Estimates, from a fitted model

Table. ML-estimated highest optical phonon frequency [cm-1].
EuGa$_{2}$Cl$_{8}$ | 365
LaTaTe$_{2}$O$_{0.7}$F$_{0.3}$ | 468
Be4Hg2BN5 | 1446
AuBiTe (C2/c, no. 15) | 146
Ta4Pd3Se16 (C2/m) | 280
Ca$_{2}$NaClO$_{6}$ | 980
YHf3Mn4Ge4 | 292
Hg$_{0.03}$Zn$_{0.97}$S | 328
Ca$_{2}$Cd(ClO)$_{2}$ (I4/mmm, no. 139) | 518
Mn$_{2}$Bi$_{4}$WO$_{11}$ | 746
Au$_{2}$S$_{4}$O$_{11}$ (C2/c, no. 15) | 1237
CaSnAs$_{2}$ (I$\bar{4}$2d, no. 122) | 254
Rb$_{4}$Mo$_{21}$Se$_{25}$ (R$\bar{3}$c, no. 167) | 314
BaCuO2 | 542
NaSiNTe | 1099
Mg$_{0.7}$Al$_{2.3}$O$_{4}$ | 853